- Cu2GaAsO5 (space group P63/mmc): ML-r2SCAN+U bulk modulus 147 GPa
- non-crystalline Se₇₈As₂₂: ML-r2SCAN+D3 (remark: a learned potential made the glass) predicted gap without tail states 1.60 eV
- BaTi2O6 (space group Cmcm), Ba vacancy: ML-r2SCAN with HSE06 band edges (remark: further charges may be stable) transition level above valence band (0/-1) 0.78 eV
- Au(110)/ScNiSb(110) contact: ML-r2SCAN+rVV10 with HSE06 band edges (remark: this method failed a lab check) electron barrier 0.33 eV
- Bi₁₀Te₃ (bismuth telluride) (space group R-3m), V(Bi)⁰ defect, Bi-rich regime: ML-r2SCAN+rVV10 formation energy 0.71 eV
- Tl₂Ir₂O₇ (thallium iridium oxide) (space group Imma): ML-r²SCAN formation energy -0.93 eV per atom
- LaPd3Zn2 (space group P6/mmm): ML-r²SCAN formation energy -0.75 eV per atom
- Ta₂O₅(CO₂) (space group P2₁/c), 300 K: ML-r²SCAN isotopically pure lattice thermal conductivity 3.5 W/(m K)
- HfTa5Al5GeC4 (space group C2/m), (100) surface: ML-r²SCAN adsorption energy of F by r2SCAN -1.98 eV
- RaLaMgRuO₆ (space group I-4): ML-r²SCAN formation energy -2.59 eV per atom
- Y3Zn2Fe2N5 (space group Pnnm): ML-r²SCAN plasma energy in r2SCAN 1.27 eV
- Nb₅Si₃/CdSe(0001) metal-semiconductor junction: ML-r2SCAN with HSE06 band edges (remark: this method failed a lab check) electron barrier -0.44 eV
- Cs₃NdCr₃O₁₂ (cesium neodymium chromium oxide) (space group C2/c): ML-r²SCAN (remark: 4f levels left out) predicted band gap 3.03 eV
- Sr₂Au₃Si₂ (strontium gold silicide) (space group C2/m): ML-r²SCAN plasma frequency 3.75 eV
- AlIn₂GaS₂ (aluminum indium gallium sulfide) (space group C222): ML-HSE06 predicted band gap 0.00 eV
- amorphous Zr0.7Hf0.3O1.22N0.52 on Si: ML-r2SCAN with hybrid band edges (remark: a learned potential made the glass; this method failed a lab check) electron barrier 0.67 eV